Surrogate-model predictions

4H-SiC, chlorine replacing carbon paired with potassium at an interstitial site by estimated DFT-HSE06 (remark: shallow levels aren't counted) → transition level below conduction band (+1/0) 0.87 eV